{"formula": "amorphous Ge77Nb23 oxide", "xc": "ML-r2SCAN+rVV10", "remark": "a learned potential made the glass", "elastic modulus [GPa]": 47}